Machine-learning estimates, not calculations

zinc-blende Si$_{0.5}$Ge$_{0.5}$, Li$_{i}$-Vac$_{Ge}$, compositionally ordered alloy
functional: ML-estimated DFT-HSE06
E$_b$ ((Vac$_{Ge}$-Li$_{i}$)$^{•}$ from Vac$_{Ge}^{×}$ + Li$_{i}^{•}$, isolated defects minus complex): 0.61 eV

hexagonal La$_2$O$_3$ (space group P-3m1, No. 164), K$_{i}$-Vac$_{La}$
functional: ML-estimated DFT-HSE06
remark: shallow levels aren't counted
charge-state transition level (0/-2) referenced to the VBM: 1.45 eV

monoclinic HfO$_2$, N$_{i}$ diffusion, q = -3
functional: ML-predicted DFT-r2SCAN
migration barrier: 2.33 eV

sinoite (N$_2$OSi$_2$), Te$_{O}$-N$_{O}$
functional: surrogate DFT-HSE06
remark: shallow levels aren't counted
charge-state transition level (+2/+1) referenced to the VBM: 0.68 eV

wurtzite AlN (space group P63mc), Ta on Al's site next to interstitial Mn
functional: surrogate DFT-HSE06
E$_b$ (Fermi level in the middle of the gap, isolated defects minus complex): 0.26 eV

4H-CSi, Cl interstitial adjacent to vanadium replacing Si
functional: ML-DFT-HSE06
remark: shallow levels aren't counted
charge-state transition level (0/-2) referenced to the VBM: 2.86 eV

InGaZnO4 (space group P2/m), Cd on Zn's site next to Fe on Zn's site, an ordered alloy
functional: ML-predicted DFT-HSE06
E$_b$ (Fermi level at the conduction band minimum, isolated defects minus complex): 0.08 eV

α-Al$_2$O$_3$ (space group R-3c, No. 167), Si$_{O}$-Ca$_{Al}$
functional: ML-predicted DFT-HSE06
remark: shallow levels aren't counted
charge-state transition level (-2/-3) referenced to the VBM: 5.54 eV

zinc-blende InP, Zr$_{i}$ diffusion, q = +1
functional: ML-estimated DFT-r2SCAN
migration barrier: 1.63 eV

wurtzite GaN, N$_{i}$-Ga$_{i}$
functional: estimated DFT-HSE06
remark: shallow levels aren't counted
charge-state transition level (+2/0) referenced to the VBM: 2.44 eV

HfO$_4$Si (space group I4$_1$/amd, No. 141), P$_{Si}$-Ni$_{Si}$
functional: ML-predicted DFT-HSE06
E$_b$ (Fermi level at the conduction band minimum, isolated defects minus complex): -2.22 eV

wurtzite ZnO (space group P63mc), Mg on Zn's site next to Zr on Zn's site
functional: surrogate DFT-HSE06
E$_b$ (Fermi level at the conduction band minimum, isolated defects minus complex): 0.02 eV